Neural-network predictions for possibly hypothetical materials.

* Au(001) on LaScO3(010) (orthorhombic perovskite structure): ML-r2SCAN+rVV10 with HSE06 band edges electron barrier height 3.88 eV